Estimated by a model fitted to DFT

According to surrogate HSE06, a Ga–vacancy defect pair (Ga$_{\mathrm{Al}}$–Va$_{\mathrm{Al}}$) in AlAs (remark: shallow levels aren't counted) has a (+/0) charge transition level below the CBM of 2.05 eV.
According to ML-estimated HSE06, a Na–P defect pair (Na$_{\mathrm{Be}}$–P$_{\mathrm{O}}$) in wurtzite BeO (remark: shallow levels aren't counted) has a (4+/3+) charge transition level below the CBM of 8.85 eV.
At the ML-predicted HSE06 level, a Sn–Sr defect pair (Sn$_{\mathrm{B}}$–Sr$_{\mathrm{B}}$) in zinc-blende BN (remark: shallow levels aren't counted) shows a (+/0) charge transition level below the CBM of 4.37 eV.
At the estimated HSE06 level, a Mg–Co defect pair (Mg$_{\mathrm{C}}$–Co$_{\mathrm{i}}$) in diamond (C) (remark: shallow levels aren't counted) shows a (0/−) charge transition level below the CBM of 2.85 eV.
According to surrogate HSE06, Ca on La's site next to Re on La's site in hexagonal La2O3 (P-3m1) (remark: shallow levels aren't counted) has a (2−/3−) charge transition level below the CBM of 0.56 eV.
According to estimated HSE06, a Ca–Fe defect pair (Ca$_{\mathrm{Hf}}$–Fe$_{\mathrm{Hf}}$) in o-HfO$_{2}$ (Pca2$_{1}$) (remark: shallow levels aren't counted) has a (+/0) charge transition level below the CBM of 5.37 eV.
At the surrogate HSE06 level, a Ca–Mn defect pair (Ca$_{\mathrm{Zr}}$–Mn$_{\mathrm{i}}$) in monoclinic ZrO$_{2}$ (remark: shallow levels aren't counted) shows a (+/0) charge transition level below the CBM of 2.79 eV.
According to estimated HSE06, a Si–Be defect pair (Si$_{\mathrm{Al}}$–Be$_{\mathrm{i}}$) in alpha-Al$_{2}$O$_{3}$ (R$\bar{3}$c) (remark: shallow levels aren't counted) has a (−/3−) charge transition level below the CBM of 0.38 eV.